formula; space group; functional; direct absorption coefficient at 589 nm [per μm]
P1 S10 Zr2; P2_12_12; ML-r²SCAN+rVV10 shifted to the HSE06 gap; 0
Sm2Zn(SO4)2(SeO3)2; P-1; ML-r²SCAN shifted to the HSE06 gap; 0
O6 Pt1 Sr3 Zn1; R-3c; ML-r²SCAN shifted to the HSE06 gap; 0
In2 Mg3 S6; R3; ML-r²SCAN+rVV10 shifted to the HSE06 gap; 0
Cl1 H18 O1 Pb16 S3; P-1; ML-r²SCAN+rVV10 shifted to the HSE06 gap; 1
Cd1 Cl6 K1 Pa1; C2; ML-r²SCAN+U+rVV10 shifted to the HSE06 gap; 0
As1 Se3 Y3; P6_3/m; ML-r²SCAN+rVV10 shifted to the HSE06 gap; 7
silver metasilicate; Cc; ML-r²SCAN shifted to the HSE06 gap; 0
Cs4 S8 Sc3 Y1; R-3m; ML-r²SCAN+rVV10 shifted to the HSE06 gap; 0
Mg8MnPdO12; Imma; ML-r²SCAN shifted to the HSE06 gap; 0
CeZn(AsO4)2; I-4m2; ML-r²SCAN shifted to the HSE06 gap; 0
C1 Ca1 F8 O3 Pb3; P2_1; ML-r²SCAN shifted to the HSE06 gap; 0